Gd4MgV2ZnO12 in P31c
functional: ML-r2SCAN+U
effective mass (holes): 9.8 m_e